Surrogate-model predictions

[ML-estimated HSE06] rhombohedral LaAlO3, Sc_La–Sr_La complex: binding energy (positive if they attract) (between neutral defects) = 0.26 eV
[ML-predicted r²SCAN] TaN (space group P-6m2), Ge migration by the vacancy mechanism, WC-type, on N's site, paired with a vacancy of N: migration barrier = 5.19 eV
[ML-HSE06] wurtzite GaN (space group P63mc), Sn on Ga's site next to interstitial Li (remark: shallow levels aren't counted): transition level above valence band (+2/0) = 3.04 eV
[estimated HSE06] 3C-SiC, Bi_C–S_Si complex: binding energy (positive if they attract) (Bi_C(+1) + S_Si(+2) → Bi_C–S_Si(+3)) = -0.54 eV
[surrogate r²SCAN] Y3Al5O12 (space group Ia-3d), W migration by the interstitial mechanism, garnet, charge +3: migration barrier = 1.44 eV
[ML-predicted HSE06] cubic In2O3, F_i–N_i complex: binding energy (positive if they attract) (F_i(-1) + N_i(0) → F_i–N_i(-1)) = 0.33 eV
[surrogate HSE06] beta-Ga2O3, P_O–Ga_i complex: binding energy (positive if they attract) (between neutral defects) = 2.71 eV
[ML-estimated HSE06] zircon-type HfSiO4, Ge_Hf–O_Si complex (remark: shallow levels aren't counted): transition level above valence band (+1/0) = 1.86 eV
[surrogate HSE06] zinc-blende GaAs, Al_i migration, charge state -1: migration barrier = 1.13 eV
[ML-predicted HSE06] monoclinic HfZrO4 (hafnium zirconium oxide) (space group Pc), Ca_Hf–Zr_O complex, chemically ordered alloy: binding energy (positive if they attract) (Ca_Hf(-2) + Zr_O(+1) → Ca_Hf–Zr_O(-1)) = 0.93 eV
[surrogate r²SCAN] fcc Rh, vacancy-assisted diffusion of substitutional H on Rh sites: migration barrier = 0.83 eV
[ML-estimated HSE06] rutile TiO2 (space group P42/mnm), Ge on Ti's site next to a vacancy of Ti: binding energy (positive if they attract) (between neutral defects) = 0.09 eV
[ML-predicted r²SCAN] cuprite Cu2O, In_i migration, charge state +1: migration barrier = 0.42 eV
[ML-predicted HSE06] zinc-blende InP (space group F-43m), interstitial F next to interstitial F: binding energy (positive if they attract) (Fermi level at the conduction band's bottom) = -0.08 eV
[ML-predicted HSE06] o-HfO2 (space group Pca21), C_O–F_i complex (remark: shallow levels aren't counted): transition level above valence band (-1/-3) = 3.72 eV
[ML-HSE06] zinc-blende GaP (space group F-43m), Te on P's site next to interstitial Cr: binding energy (positive if they attract) (Te_P(+1) + Cr_i(-1) → Te_P–Cr_i(0)) = 0.54 eV
[ML-estimated r²SCAN] rock-salt MgO, Pt_i migration, charge state +2: migration barrier = 1.37 eV
[surrogate r²SCAN] ZrO2 (space group P42/nmc), Fe migration by the interstitial mechanism, tetragonal, charge +1: migration barrier = 1.95 eV
[ML-HSE06] C (space group Fd-3m), La on C's site next to Si on C's site (remark: shallow levels aren't counted): transition level below conduction band (0/-1) = 1.41 eV
[surrogate r²SCAN] wurtzite ZnO, vacancy-assisted diffusion of substitutional Te on O sites, charge state 0: migration barrier = 2.96 eV
[ML-HSE06] 2H-WSe2 (space group P63/mmc), interstitial Li next to interstitial W: binding energy (positive if they attract) (between neutral defects) = 0.73 eV
[ML-HSE06] monoclinic InGaZnO4 (indium gallium zinc oxide) (space group P2/m), Li_Zn–Mn_Ga complex, chemically ordered alloy (remark: shallow levels aren't counted): transition level above valence band (0/-1) = 1.6 eV
[ML-estimated HSE06] A-La2O3, Be_La–C_La complex: binding energy (positive if they attract) (Be_La(+2) + C_La(+3) → Be_La–C_La(+5)) = 0.47 eV
[ML-HSE06] α-quartz SiO2, Se_O–Y_Si complex (remark: shallow levels aren't counted): transition level below conduction band (0/-1) = 4.13 eV